Si0.52Al0.39Y0.09O1.76 glass / an ML model of a learned potential / density ρ 2.68 g/cm^3
SbWMoO6 (space group P-1) / ML-r2SCAN+U and HSE06 / high-frequency dielectric constant ε∞ 6.29
Sr2Al2Sb3As (space group P-1) / ML-r2SCAN+rVV10 / hole effective mass 0.43 m₀
KEuGe2O6 (space group C2/c) / ML-r2SCAN+D4 / E_f -2.29 eV atom⁻¹